Surrogate-model predictions

When I23 Bi12SiO20(110) on Fm-3m ZrO2(110) is calculated with ML-estimated r2SCAN+rVV10, the work of interfacial separation is 1.6 J m-2.
When C2/m Nb6C5(11-1) on P63/mmc Ti2InN(0001) is calculated with ML-estimated r2SCAN+rVV10, the work of interfacial separation is 4.22 J m-2.
When Fm-3m Cu(100) on Pm-3n V3Si(100) is calculated with ML-estimated r2SCAN+rVV10, the work of interfacial separation is 3.55 J m-2.
When ScGe<sub>2</sub>(021) [Cmcm] with a Sb(0001) [R-3m] overlayer is calculated with ML-estimated r2SCAN+rVV10, the work of interfacial separation is 0.75 J m-2.
When Ba<sub>2</sub>ZrS<sub>4</sub>(001) [I4/mmm] with a CdUO<sub>4</sub>(010) [Cmmm] overlayer is calculated with ML-estimated r2SCAN+rVV10, the work of interfacial separation is 0.61 J m-2.
We ran ML-estimated r2SCAN+rVV10 on BaTiO<sub>3</sub>(110) [P4mm] with a CuInS<sub>2</sub>(110) [I-42d] overlayer and found that its work of interfacial separation is 1.18 J m-2.
When LiAlGe(110) [F-43m] with a HoTl(110) [Pm-3m] overlayer is calculated with ML-estimated r2SCAN+rVV10 (remark: this method failed a lab check: work of separation), the work of interfacial separation is 1.53 J m-2.
When P63/mmc Sr(0001) on R-3 SbI3(0001) is calculated with ML-estimated r2SCAN+rVV10 (remark: this method failed a lab check: work of separation), the work of interfacial separation is 1.68 J m-2.
We ran ML-estimated r2SCAN+rVV10 on Cmcm Hf3AlN(001) on C2/c Cu6Sn5(110) and found that its work of interfacial separation is 2.58 J m-2.
When YCuO<sub>2</sub>(10-10) [P6<sub>3</sub>/mmc] with an Au(100) [Fm-3m] overlayer is calculated with ML-estimated r2SCAN+rVV10 (remark: this method failed a lab check: work of separation), the work of interfacial separation is 1.13 J m-2.
When ThP(100) [Fm-3m] with a CuTe(001) [Pmmn] overlayer is calculated with ML-estimated r2SCAN+rVV10, the work of interfacial separation is 1 J m-2.
When P6/mmm YCo5(10-10) on R-3m Y2C(10-14) is calculated with ML-estimated r2SCAN+rVV10, the work of interfacial separation is 3.36 J m-2.
We ran ML-estimated r2SCAN+rVV10 on TbMg(100) [Pm-3m] with a VB<sub>2</sub>(10-11) [P6/mmm] overlayer and found that its work of interfacial separation is 3.16 J m-2.
We ran ML-estimated r2SCAN+rVV10 on Im-3m Ta(110) on Fm-3m SrF2(110) (remark: this method failed a lab check: work of separation) and found that its work of interfacial separation is 0.74 J m-2.
We ran ML-estimated r2SCAN+rVV10 on Immm Na2PtO2(011) on P2/c ScTaO4(010) and found that its work of interfacial separation is 1.01 J m-2.
When SnSb<sub>2</sub>Te<sub>4</sub>(0001) [R-3m] with a VN(100) [Fm-3m] overlayer is calculated with ML-estimated r2SCAN+rVV10 (remark: this method failed a lab check: work of separation), the work of interfacial separation is 0.56 J m-2.